Read every value below as a machine-learned estimate of what the stated method would give, not as a calculation or measurement. Some random noise has been added.

As for Cu(001) on rock salt-type ZrC(110) with 3.8 atoms/nm² of Cl trapped beneath the film (remark: not checked against measurements), the relaxed adhesion energy (work per area to split the interface, minimized over which surface keeps the impurity) with ML-predicted r2SCAN comes out at 1.26 J/m².
For reference, the ML-predicted r2SCAN+rVV10 relaxed separation energy per unit area for the Sr(001)/Ti-ended TiB2(0001) (aluminium diboride structure) interface after the addition of 4.5e14 H atoms per square centimetre (remark: this method has passed no lab check, and failed one on pairs that react) is about 1.49 J/m2.
In ML-predicted r2SCAN, the best-site segregation energy associated with Sn occupying one Ge site sitting between the Mo3Ge film and the Ge(001) surface (remark: an idealized interface) is -0.51 eV.
Entry for interstitial Ru at the interface of WSi2 (MoSi2 type) on Ge(001) (remark: an idealized interface): ML-predicted r2SCAN segregation energy (negative when the best interface site is more stable than a site inside the semiconductor) = -2.40 eV.
The segregation energy (minimum dopant energy over interface sites minus its energy within the semiconductor) for amorphous Al0.7Ca0.3O1.35 on SiGe3(001) with a substitutional S atom at the interface (remark: an idealized interface; a learned potential made the glass), according to ML-predicted r2SCAN, is about -2.3 eV.
Based on ML-predicted HSE06, the trap binding energy (last interstitial only, all species neutral, positive if trapped) for the complex formed when one Zr atom in an interstitial position joins the vacancy-centred Ga4V cluster in silicon is estimated at 1.6 eV.
Property: binding energy (cost of moving the two defects far apart, all species neutral); system: Al at an interstitial site in the first coordination shell of a single Mn interstitial in GaAs; ML-predicted HSE06 value: 1.7 eV.
If ML-predicted HSE06 is used for a pair of adjacent defects in SiGe comprising the vanadium interstitial and Al at a site normally held by Ge (remark: all defects neutral), the resulting defect-defect binding energy is 1.66 eV.
Evaluating the minimum segregation energy (interface minus semiconductor interior, at the most favourable site) for interstitial Cu at the junction of Pd (fcc) and Si(001) (remark: an idealized interface) with ML-predicted r2SCAN gives -1.5 eV.
Property: solute segregation energy (energy with the dopant at its preferred interface site less that with it in the semiconductor); system: the Se-on-Si substitution at the junction of HfIr3 and Si(111) (remark: an idealized interface); ML-predicted r2SCAN value: about -2.29 eV.
The predicted relaxed adhesion energy (work per area to split the interface, minimized over which surface keeps the impurity) for Zn(0001) on B-ended CuAl2-type W2B(001) with 6.5e14 S atoms per square centimetre where the two meet (remark: this method has passed no lab check, and failed one on pairs that react), using ML-predicted r2SCAN+rVV10, is 0.40 J/m².
ML-predicted r2SCAN+rVV10 puts the relaxed separation work (lower of the values for leaving the impurity on the film or on the substrate) for Ni(111) on rock salt-type ZrN(110) with 0.12 ML of Mg trapped beneath the film (remark: this method has passed no lab check, and failed one on pairs that react) at about 3.3 J/m².
With exchange and correlation described by ML-predicted r2SCAN, the segregation energy (final minus initial energy as the dopant leaves the semiconductor interior for the best interface site) for Al on the Si sublattice at the interface of Si(110) with an overlayer of LaSn3 (remark: an idealized interface) is -1.7 eV.
In ML-predicted r2SCAN+rVV10, the relaxed work of separation (impurity left on the energetically preferred surface) associated with a layer of Mo(110) on a substrate of BaO-ended cubic perovskite-type BaTiO3(001) with Mg impurities at 7.9e14 cm⁻² sandwiched between them (remark: this method failed a lab check: a work of adhesion's change between two substrates) is 1.07 J/m2.
Density functional theory with ML-predicted r2SCAN puts the segregation energy for As substituting for Si in the interfacial region of amorphous Hf0.7Al0.3O1.59N0.18/SiGe(001) (remark: an idealized interface; a learned potential made the glass) at about -0.8 eV.
